Values estimated by a neural network for possibly hypothetical materials (not calculations).

When Hg9Cd4Zn3Te16 (P1) (at 300 kelvin) is calculated with ML-r²SCAN+rVV10, the lattice thermal conductivity without isotope scattering is 0.47 W/(m K).
We ran ML-r²SCAN+U on CoZnSr2O4 (Cmc2_1) (at 300 kelvin) and found that its lattice thermal conductivity without isotope scattering is 4.2 W/(m K).
We ran ML-r²SCAN on BeMnCaAs2 (P3m1) and found that its Tr(κL)/3 of the isotopically pure material at room temperature (BTE, r2SCAN functional) is 8.1 W/(m K).
We ran ML-r²SCAN on Bi2CaBa2 (Ibam) (temperature: 300) and found that its Tr(κL)/3 of the isotopically pure material at room temperature (BTE, r2SCAN functional) is 0.91 W/(m K).
We ran ML-r²SCAN+U on MgCeC2O6 (R-3) (at 300 kelvin) and found that its lattice thermal conductivity without isotope scattering is 4.1 W/(m K).
When YGdRb2Se4 (P2_1/c) (temperature: 300) is calculated with ML-r²SCAN+rVV10, the Tr(κL)/3 of the isotopically pure material at room temperature (BTE, r2SCAN functional) is 2.33 W/(m K).
When Mg3Te2S (Fmm2) (temperature: 300) is calculated with ML-r²SCAN+rVV10, the Tr(κL)/3 of the isotopically pure material at room temperature (BTE, r2SCAN functional) is 6.6 W/(m K).
We ran ML-r²SCAN on BiLaO3 (R3c) (temperature: 300) and found that its Tr(κL)/3 of the isotopically pure material at room temperature (BTE, r2SCAN functional) is 2.41 W/(m K).